# Neural-network predictions for possibly hypothetical materials

Calculations on the (100) facet of tantalum zirconium nitride (Ta₂ZrN₃) (P4/nmm) with ML-r2SCAN yield an E_vac − EF of 3.0 eV. With ML-r2SCAN+D3, we obtain for amorphous As32Si9Ga36Te23 (remark: a learned potential made the glass) a ΔEf of -0.2 eV per atom. Calculations on Ni₂Ga₈SeS₄ (I2₁2₁2₁) with ML-r2SCAN (remark: without LO-TO splitting) yield a highest optical phonon frequency at Γ of 351 cm^-1. With ML-HSE06 + SOC, we obtain for an In₀.₁₈₇₅Ga₀.₈₁₂₅As₀.₆₈₇₅Sb₀.₃₁₂₅/In₀.₁₂₅Al₀.₅₆₂₅Ga₀.₃₁₂₅As₀.₅Sb₀.₅ heterostructure, pseudomorphic on InP(001) (remark: this method failed a lab check) a conduction band step from In₀.₁₈₇₅Ga₀.₈₁₂₅As₀.₆₈₇₅Sb₀.₃₁₂₅ to In₀.₁₂₅Al₀.₅₆₂₅Ga₀.₃₁₂₅As₀.₅Sb₀.₅ of 0.7 eV.